- InSnSiN3 (Pnma): ML-r2SCAN meta-GGA width of the largest phonon bandgap 90 cm-1
- hexagonal hafnium iridium carbide (HfIr3C4) (P6_3/m, hexagonal): ML-r2SCAN meta-GGA width of the largest phonon bandgap 268 cm-1
- DyGeBO5 (P31): ML-r2SCAN+U width of the largest phonon bandgap 29 cm-1
- BiAgSeS (Cmm2): ML-r2SCAN meta-GGA width of the largest phonon bandgap 10 cm-1
- La2TeO6 (Pnnm): ML-r2SCAN meta-GGA width of the largest phonon bandgap 29 cm-1
- hexagonal Mg2In intermetallic (P6_3/mmc, hexagonal): ML-r2SCAN meta-GGA width of the largest phonon bandgap 12 cm-1
- orthorhombic Gd3Lu5Ta6Te3O30 (Pnnm, orthorhombic): ML-r2SCAN meta-GGA width of the largest phonon bandgap 28 cm-1
- ZnTe2 (Pa-3): ML-r2SCAN meta-GGA width of the largest phonon bandgap 25 cm-1
- Y2O2(HfN2) (P-3m1): ML-r2SCAN meta-GGA width of the largest phonon bandgap 0 cm-1
- triclinic GdMg4Be2P2N3 (P-1, triclinic): ML-r2SCAN meta-GGA width of the largest phonon bandgap 13 cm-1
- triclinic uranyl dibromide (UO2Br2) (P-1, triclinic): ML-r2SCAN meta-GGA width of the largest phonon bandgap 260 cm-1
- rhombohedral Sb2Ge3 (R-3m, rhombohedral): ML-r2SCAN+rVV10 width of the largest phonon bandgap 4 cm-1
- cubic indium thallium phosphide (In3TlP4) (P-43m, cubic): ML-r2SCAN meta-GGA width of the largest phonon bandgap 93 cm-1
- La8Ge2Pd9 (Fm-3m): ML-r2SCAN meta-GGA width of the largest phonon bandgap 5 cm-1
- CoCrO4 (C2/m): ML-r2SCAN+U width of the largest phonon bandgap 219 cm-1
- LaCu2Pt2 (I4/mmm): ML-r2SCAN meta-GGA width of the largest phonon bandgap 6 cm-1